Surrogate-model predictions

Crystal	Theory	Remark	Ideal work of separation (W_sep) [J m-2]
monoclinic Co2Al9(001)/hexagonal Ti(10-10)	ML-r2SCAN+rVV10	-	3.94
W(110) (Im-3m)/cubic K2SiF6(110)	ML-r2SCAN+rVV10	this method failed a lab check: work of separation	0.45
Pm-3m RuAl(110) on Fd-3m MgCu2(100)	ML-r2SCAN+rVV10	-	3.22
hexagonal WC(10-10)/cubic Na2O(110)	ML-r2SCAN+rVV10	this method failed a lab check: work of separation	1.33